Approximate values: calculated results with some random noise added.

Checked the approximate HSE06 ΔEm for 3D migration for diffusion of the Ga_Si-V_Si complex in cubic silicon carbide (F-43m, 3C, q=-2, unpaired electrons: 3) (remark: The lowest form has the vacancy as far from the guest as the definition allows, so they may repel, and be kept together only by the definition; If the spin changes on the way, to 1 unpaired electrons, the barrier in r2SCAN could be as low as 3.69 eV; If the spin changes on the way, to 1 unpaired electrons, the barrier in HSE06 could be as low as 3.60 eV) and got 3.84 eV.
Question: For nitrogen diffusing interstitially in tetragonal ordered In0.5Ga0.5As (P-4m2, ordered zinc-blende, q=0, unpaired electrons: 1) (remark: In r2SCAN, at the highest saddle, a mostly filled level lies 0.45 eV above the host's conduction edge, so with that method's gap the defect may not hold this charge there), what is the migration energy in the (0 0 1) plane in approximate HSE06? Answer: 0.38 eV.
Here the migration energy in the (0 0 1) plane for titanium diffusing interstitially in hexagonal tungsten diselenide (P6_3/mmc, bulk 2H, q=+2, unpaired electrons: 2) (remark: r2SCAN's barrier changed by -0.13 eV from the smaller supercell to the larger, so it may not be converged in the cell's size) is given by approximate HSE06 as 1.78 eV.
In the approximate r²SCAN description of magnesium diffusing interstitially in cubic ordered Si0.5Ge0.5 (F-43m, ordered zinc-blende, q=+2), the ΔEm for 3D migration is 0.9 eV.
Approximate HSE06 predicts the barrier to migration in the [0 0 1] direction for carbon diffusing interstitially in trigonal germanium dioxide (P3_121, α-quartz, q=0) to be about 2.9 eV.
In the case of sulfur diffusing interstitially in zinc oxide (q=0), the ΔEm for 3D migration from approximate r²SCAN is 0.35 eV.
Approximate r²SCAN puts the ΔEm for 3D migration for platinum diffusing interstitially in rhombohedral lanthanum aluminate (R-3c, rhombohedral, q=+2) at 3.6 eV.
The predicted barrier to migration in the [1 0 0] direction for hafnium diffusing interstitially in monoclinic zirconia (P2_1/c, monoclinic, q=+4), using approximate HSE06, is about 1.69 eV.
The barrier to migration in the [0 1 0] direction that approximate r²SCAN assigns to Zn migration by the interstitial mechanism in Al2O3 (C2/m, θ-phase, charge +2) is about 0.7 eV.
Within approximate r²SCAN, the ΔEm for 3D migration for molybdenum diffusing interstitially in germanium (q=+1, unpaired electrons: 1) (remark: The search reached its limit of time before it had tried every likely hop, so a lower path is likelier than usual; The program warned of excitonic_instability at the lowest form or on the highest hop, so an electronic state may not be the lowest; If the spin changes on the way, to 3 unpaired electrons, the barrier in r2SCAN could be as low as 0.68 eV; If the spin changes on the way, to 5 unpaired electrons, the barrier in r2SCAN in the smaller cell could be as low as 0.83 eV) comes to about 1.13 eV.
In this work, the ΔEm for 3D migration for antimony diffusing interstitially in magnesium oxide (q=+5) (remark: 1 of the search's elastic bands or relaxations gave no result, which could hide a lower path; In r2SCAN another form that isn't compact lies up to 0.5 eV below the one that the barrier counts from) at the approximate r²SCAN level is 4.18 eV.
Here the ΔEm for 3D migration for silver diffusing interstitially in magnesium oxide (q=+1) is given by approximate HSE06 as 0.36 eV.
For the ΔEm for 3D migration for diffusion of the Sn_Ni-V_Ni complex in nickel, the approximate r²SCAN value is 1.6 eV.
For S migration by the interstitial mechanism in SiC (P63mc, 4H, charge +2, unpaired electrons: 2) (remark: The search reached its limit of time before it had tried every likely hop, so a lower path is likelier than usual; In r2SCAN, with 0 unpaired electrons, a form that isn't compact lies up to 1.0 eV below the one that the barrier counts from; In r2SCAN, in the spin of this record, a form with the displaced host atom further from the guest, or the host further rearranged, lies up to 0.4 eV below the lowest compact form; If the spin changes on the way, to 0 unpaired electrons, the barrier in r2SCAN could be as low as 2.37 eV; If the spin changes on the way, to 0 unpaired electrons, the barrier in HSE06 could be as low as 2.30 eV), the migration energy in the (0 0 1) plane at the approximate r²SCAN level of theory is about 2.77 eV.
In the approximate r²SCAN description of ruthenium diffusing interstitially in hexagonal boron nitride (P6_3/mmc, hexagonal, q=+2), the migration energy in the (0 0 1) plane is about 2.48 eV.
Within approximate HSE06, the ΔEm for 3D migration for As migration by the interstitial mechanism in Y3Al5O12 (Ia-3d, garnet, charge -1) (remark: In r2SCAN a form with the displaced host atom further from the guest, or the host further rearranged, lies up to 0.4 eV below the lowest compact form; The lowest form's or the saddle's largest moves, in the smaller cell and then in HSE06, add up to over 0.8 Å, so HSE06's value is less sure) comes to 1.14 eV.
Result for nickel diffusing interstitially in monoclinic hafnium oxide (P2_1/c, monoclinic, q=0), approximate r²SCAN level, migration energy in the (1 0 0) plane: 2.12 eV.
